Surrogate-model predictions

PtSb (10-11) (P6_3/mmc) on AuSn4 (001) (Ccce) was studied in surrogate r²SCAN+rVV10, where its interface separation energy equals 1.8 J/m^2.
Within surrogate r²SCAN+rVV10, CoGa3 (100) (P4_2/mnm) on NaCl (100) (Fm-3m) (remark: this method failed a lab check: work of separation) is found to have an interface separation energy of 0.38 J/m^2.
KBrO3 (11-20) (R3m) on NaNO3 (10-14) (R-3c) was studied in surrogate r²SCAN+rVV10, where its interface separation energy equals 0.37 J/m^2.
Ibam V6Si5(110) on I41/a HfGeO4(103) was studied in surrogate r²SCAN+rVV10 (remark: this method failed a lab check: work of separation), where its interface separation energy equals 2.41 J/m^2.
RhSi (100) (P2_13) on Mg3NF3 (100) (Pm-3m) was studied in surrogate r²SCAN+rVV10 (remark: this method failed a lab check: work of separation), where its interface separation energy equals 1.02 J/m^2.
Within surrogate r²SCAN+rVV10, Na2O (111) (Fm-3m) on La2O3 (01-11) (P-3m1) is found to have an interface separation energy of 0.71 J/m^2.
Hf3AlN (021) (Cmcm) on TiN (100) (Fm-3m) was studied in surrogate r²SCAN+rVV10, where its interface separation energy equals 2.83 J/m^2.
MgBe2N2 (10-11) (P-3m1) on Sr2NBr (0001) (R-3m) was studied in surrogate r²SCAN+rVV10, where its interface separation energy equals 0.27 J/m^2.